Machine-learning estimates, not calculations

2H-molybdenum(IV) sulfide, calcium-on-molybdenum substitution neighboring a potassium interstitial defect by surrogate HSE06 hybrid DFT (remark: shallow levels aren't counted) -> (-/0) thermodynamic transition level above the valence band edge 0.22 eV
h-boron nitride in P6<sub>3</sub>/mmc, carbon-on-nitrogen substitution neighboring a tantalum-on-boron substitution by estimated HSE06 hybrid DFT -> binding energy of the complex for E<sub>F</sub> at the CBM (energy cost of separating the pair) -0.13 eV
elemental silicon, substitutional gallium neighboring a nitrogen interstitial defect by estimated HSE06 hybrid DFT -> binding energy of the complex for (Ga<sub>Si</sub>-N<sub>i</sub>)<sup>×</sup> from Ga<sub>Si</sub>′ + N<sub>i</sub><sup>•</sup> (energy cost of separating the pair) 0.93 eV
β-Si3N4 in P63/m, S on N's site next to interstitial Mn by ML-predicted HSE06 hybrid DFT -> binding energy of the complex for (S<sub>N</sub>-Mn<sub>i</sub>)<sup>••</sup> from S<sub>N</sub><sup>•</sup> + Mn<sub>i</sub><sup>•</sup> (energy cost of separating the pair) -0.5 eV
zinc-blende ZnSe in F-43m, F on Se's site next to interstitial O by ML-HSE06 hybrid DFT (remark: shallow levels aren't counted) -> (-/+) thermodynamic transition level above the valence band edge 2.21 eV
zinc blende SiGe, nitrogen-on-silicon substitution neighboring a potassium interstitial defect, ordered alloy by ML-estimated HSE06 hybrid DFT -> binding energy of the complex for E<sub>F</sub> at the CBM (energy cost of separating the pair) 0.98 eV
zircon-type ZrSiO<sub>4</sub>, vacant oxygen site neighboring a carbon interstitial defect by ML-predicted HSE06 hybrid DFT -> binding energy of the complex for (Va<sub>O</sub>-C<sub>i</sub>)<sup>•</sup> from Va<sub>O</sub><sup>×</sup> + C<sub>i</sub><sup>•</sup> (energy cost of separating the pair) 2.28 eV
theta-aluminium oxide, iron-on-aluminum substitution neighboring a carbon interstitial defect by ML-HSE06 hybrid DFT (remark: shallow levels aren't counted) -> (-/0) thermodynamic transition level above the valence band edge 3.86 eV
diamond (carbon), substitutional phosphorus neighboring a copper interstitial defect by ML-estimated HSE06 hybrid DFT -> binding energy of the complex for neutral pair from neutral constituents (energy cost of separating the pair) 2.23 eV
beta-Ga2O3 in C2/m, C on O's site next to interstitial O by ML-predicted HSE06 hybrid DFT -> binding energy of the complex for (C<sub>O</sub>-O<sub>i</sub>)′′ from C<sub>O</sub><sup>×</sup> + O<sub>i</sub>′′ (energy cost of separating the pair) 1.03 eV
α-quartz SiO2 in P3221, F on O's site next to Zn on Si's site by estimated HSE06 hybrid DFT (remark: shallow levels aren't counted) -> (3-/-) thermodynamic transition level above the valence band edge 7.64 eV
monoclinic HfO2 in P21/c, S on O's site next to interstitial vanadium (V, which isn't a vacancy) by ML-HSE06 hybrid DFT -> binding energy of the complex for neutral pair from neutral constituents (energy cost of separating the pair) 0.5 eV
HfSiO4 in I41/amd, Pd migration by the interstitial mechanism, zircon-type, charge +1 by ML-predicted r2SCAN meta-GGA -> migration barrier 0.4 eV
alpha-quartz GeO2 in P3121, Ca on Ge's site next to W on Ge's site by estimated HSE06 hybrid DFT (remark: shallow levels aren't counted) -> (+/2+) thermodynamic transition level above the valence band edge 1.05 eV
4H-carborundum in P6<sub>3</sub>mc, fluorine-on-carbon substitution neighboring a nitrogen-on-silicon substitution by ML-HSE06 hybrid DFT -> binding energy of the complex for E<sub>F</sub> at the VBM (energy cost of separating the pair) 0.24 eV
rutile stannic oxide, scandium-on-tin substitution neighboring a strontium-on-tin substitution by surrogate HSE06 hybrid DFT (remark: shallow levels aren't counted) -> (-/0) thermodynamic transition level above the valence band edge 1.19 eV
dicopper oxide in Pn-3m, sulfur-on-oxygen substitution neighboring a silicon-on-copper substitution by estimated HSE06 hybrid DFT (remark: shallow levels aren't counted) -> (-/0) thermodynamic transition level above the valence band edge 1.81 eV
scandium(III) oxide in Ia-3, cobalt diffusing interstitially, bixbyite, charge state +3 by ML-estimated r2SCAN meta-GGA -> migration barrier 2.1 eV
InGaZnO4 in P2/m, Li on Zn's site next to interstitial Cr, an ordered alloy by ML-estimated HSE06 hybrid DFT (remark: shallow levels aren't counted) -> (0/+) thermodynamic transition level above the valence band edge 2.49 eV
zinc telluride, diffusion of tellurium-site bromine via tellurium vacancies, charge state +1 by surrogate HSE06 hybrid DFT -> migration barrier 1.97 eV
wurtzite GaN in P63mc, Te on N's site next to a vacancy of N by ML-estimated HSE06 hybrid DFT -> binding energy of the complex for neutral pair from neutral constituents (energy cost of separating the pair) 1.76 eV
cubic indium sesquioxide, cobalt interstitial defect neighboring a lithium interstitial defect by ML-estimated HSE06 hybrid DFT -> binding energy of the complex for neutral pair from neutral constituents (energy cost of separating the pair) -0.25 eV
hafnium zirconate in Pc, carbon-on-oxygen substitution neighboring a copper interstitial defect, ordered alloy by surrogate HSE06 hybrid DFT -> binding energy of the complex for (C<sub>O</sub>-Cu<sub>i</sub>)<sup>•••••••</sup> from C<sub>O</sub><sup>••••••</sup> + Cu<sub>i</sub><sup>•</sup> (energy cost of separating the pair) -0.15 eV
zirconium mononitride in Fm-3m, diffusion of zirconium-site germanium via zirconium vacancies, rock-salt by ML-predicted r2SCAN meta-GGA -> migration barrier 3.11 eV
cubic BAs in F-43m, La on B's site next to interstitial C by surrogate HSE06 hybrid DFT -> binding energy of the complex for (La<sub>B</sub>-C<sub>i</sub>)<sup>×</sup> from La<sub>B</sub><sup>×</sup> + C<sub>i</sub><sup>×</sup> (energy cost of separating the pair) 0.46 eV
germanium, substitutional gold neighboring a cobalt interstitial defect by ML-estimated HSE06 hybrid DFT -> binding energy of the complex for E<sub>F</sub> at the CBM (energy cost of separating the pair) 0.95 eV
tetragonal strontium titanium oxide, aluminum-on-strontium substitution neighboring a gallium-on-titanium substitution by ML-HSE06 hybrid DFT (remark: shallow levels aren't counted) -> (0/2+) thermodynamic transition level above the valence band edge 0.44 eV
zinc(II) oxide, iodine-on-oxygen substitution neighboring a sodium interstitial defect by ML-predicted HSE06 hybrid DFT -> binding energy of the complex for E<sub>F</sub> at the VBM (energy cost of separating the pair) -0.35 eV
gallium(III) arsenide, tungsten diffusing interstitially, charge state +2 by surrogate HSE06 hybrid DFT -> migration barrier 1.46 eV
2H-tungsten disulphide in P6<sub>3</sub>/mmc, zirconium-on-tungsten substitution neighboring a hydrogen interstitial defect by surrogate HSE06 hybrid DFT -> binding energy of the complex for E<sub>F</sub> at midgap (energy cost of separating the pair) 1.52 eV
yttrium oxide fluoride in R-3m, beryllium diffusing interstitially, rhombohedral, charge state +2 by surrogate r2SCAN meta-GGA -> migration barrier 1.13 eV
monoclinic ZrO2 in P21/c, interstitial F next to interstitial Na by ML-HSE06 hybrid DFT -> binding energy of the complex for (F<sub>i</sub>-Na<sub>i</sub>)<sup>•</sup> from F<sub>i</sub><sup>×</sup> + Na<sub>i</sub><sup>•</sup> (energy cost of separating the pair) 0.45 eV